Task: estimate the ML-DFT-r2SCAN result for the (100) surface plane of Tc3Nb (Pm-3n).
Answer: workfunction 4.2 eV

Task: estimate the ML-DFT-r2SCAN result for Pd-doped Ru at 700 K.
Answer: grain-boundary segregation free energy ΔG_seg -0.4 eV

Q: What does ML-DFT-HSE06 give for copper sulfate (P42/m)?
A: The predicted bandgap is 3.9 eV.

Q: What does ML-r²SCAN+rVV10 with HSE06 band edges give for Sr3V2O8(0001) (R-3m)/Cu3NbS4(110) (P-43m)?
A: The valence band offset Ev(film) − Ev(substrate) is -1.8 eV.